Estimates for ideal, clean interfaces

Pm-3m Ti3AlN(111) on Pm-3m SrHg(111) by estimated r²SCAN+rVV10 => work of interfacial separation 2.18 J/m2
PdCoO2(0001) (R-3m) on a V3B2(100) (P4/mbm) substrate by estimated r²SCAN+rVV10 => work of interfacial separation 5.56 J/m2
Im-3m Li(111) on P-3m1 MgI2(0001) by estimated r²SCAN+rVV10 (remark: this method failed a lab check: work of separation) => work of interfacial separation 0.24 J/m2
Bi4Se3(0001) (R-3m) on an YAg(110) (Pm-3m) substrate by estimated r²SCAN+rVV10 => work of interfacial separation 2.21 J/m2
BaAl2O4(0001) (P6322) on a Ga2O3(10-11) (R-3c) substrate by estimated r²SCAN+rVV10 => work of interfacial separation 2.41 J/m2
ScB12(110) (Fm-3m) on a BN(110) (F-43m) substrate by estimated r²SCAN+rVV10 (remark: this method failed a lab check: work of separation) => work of interfacial separation 2.15 J/m2
Pbam Ti9Se2(010) on P42/nmc HfO2(001) by estimated r²SCAN+rVV10 (remark: this method failed a lab check: work of separation) => work of interfacial separation 1.76 J/m2
Y3Ge5(010) (Fdd2) on a SiO2(10-10) (P3221) substrate by estimated r²SCAN+rVV10 (remark: this method failed a lab check: work of separation) => work of interfacial separation 2.65 J/m2
Pm-3m YbHg(110) on Fd-3m LaRh2(100) by estimated r²SCAN+rVV10 => work of interfacial separation 2.43 J/m2
BaAl2O4(0001) (P6322) on a SrSe(100) (Fm-3m) substrate by estimated r²SCAN+rVV10 => work of interfacial separation 1.26 J/m2
P6/mmm TiB2(10-11) on Pm-3n Cr3Si(100) by estimated r²SCAN+rVV10 => work of interfacial separation 4.03 J/m2
TmIn3(100) (Pm-3m) on a TiN(100) (Fm-3m) substrate by estimated r²SCAN+rVV10 => work of interfacial separation 1.38 J/m2